Machine-learning estimates, not calculations

crystal  method  remark  result
Ag2O (110) covered by V2C (010)  estimated r2SCAN+rVV10  this method failed a lab check: work of separation  interface separation energy 4.62 J m-2
Pm-3m SmRh(100) on Pm-3m ScF3(100)  estimated r2SCAN+rVV10  this method failed a lab check: work of separation  interface separation energy 1.17 J m-2
Pm-3m BaMoO3(100) on P-6m2 NbN(10-10)  estimated r2SCAN+rVV10  -  interface separation energy 2.45 J m-2
BaAg2 (112) covered by Cu2SnTe3 (010)  estimated r2SCAN+rVV10  -  interface separation energy 1.44 J m-2
InBO3 (10-11) covered by NiAs (10-10)  estimated r2SCAN+rVV10  this method failed a lab check: work of separation  interface separation energy 0.69 J m-2
VTc (111) covered by Mo (111)  estimated r2SCAN+rVV10  -  interface separation energy 7.43 J m-2
InN (0001)A covered by Cs2PtCl6 (111)  estimated r2SCAN+rVV10  -  interface separation energy 0.82 J m-2
Ca2Ge (011) covered by Ir2Si (010)  estimated r2SCAN+rVV10  this method failed a lab check: work of separation  interface separation energy 2.4 J m-2
P63/mcm Zr5Al3C(0001) on Fm-3m LaH2(111)  estimated r2SCAN+rVV10  -  interface separation energy 1.95 J m-2
Nb (100) covered by Ca (100)  estimated r2SCAN+rVV10  -  interface separation energy 1.71 J m-2
LuMg (100) covered by bcc W (110)  estimated r2SCAN+rVV10  -  interface separation energy 3.52 J m-2
Ru (0001) in contact with TaN-terminated Ta2N (−12−11)  estimated r2SCAN+rVV10  this method has passed no lab check, and failed one on pairs that react  work of interfacial separation per unit area 5.04 J m-2
Cu (001) in contact with CaCO3 (10−14)  estimated r2SCAN+rVV10  this method failed a lab check: a work of adhesion's change between two substrates  work of interfacial separation per unit area 0.69 J m-2
TiAl3 (001) covered by HfRu (110)  estimated r2SCAN+rVV10  -  interface separation energy 3.79 J m-2
ZrSi2 (010) covered by WC (10-10)  estimated r2SCAN+rVV10  -  interface separation energy 4.04 J m-2
GaSb (110) covered by SrSe (100)  estimated r2SCAN+rVV10  -  interface separation energy 0.29 J m-2
P63/mmc Mg(10-10) on F-43m AgI(111)A  estimated r2SCAN+rVV10  this method failed a lab check: work of separation  interface separation energy 0.81 J m-2
I4/m Ta4N5(100) on Fm-3m ThSe(100)  estimated r2SCAN+rVV10  -  interface separation energy 2.29 J m-2
Sr (001) in contact with rutile-type GeO2 (110)  estimated r2SCAN+rVV10  this method failed a lab check: a work of adhesion's change between two substrates  work of interfacial separation per unit area 2.02 J m-2
Fd-3m YIr2(110) on P2/c InTaO4(110)  estimated r2SCAN+rVV10  this method failed a lab check: work of separation  interface separation energy 2.95 J m-2
BaCu2S2 (001) covered by Zr5Si3 (10-11)  estimated r2SCAN+rVV10  this method failed a lab check: work of separation  interface separation energy 3.28 J m-2
Al (001) in contact with Si-terminated CoSi (111)  estimated r2SCAN+rVV10  this method has passed no lab check, and failed one on pairs that react  work of interfacial separation per unit area 3.08 J m-2
TaO2 (101) covered by Pd5B2 (100)  estimated r2SCAN+rVV10  -  interface separation energy 2.66 J m-2
CoAl (110) in contact with CoSi2 (110)  estimated r2SCAN+rVV10  this method has passed no lab check, and failed one on pairs that react  work of interfacial separation per unit area 3.78 J m-2